Surrogate-model predictions

4H-SiC (space group P63mc), Ge on Si's site next to Pd on Si's site
functional: ML-HSE06
fixed-charge binding energy (q = +1): -0.07 eV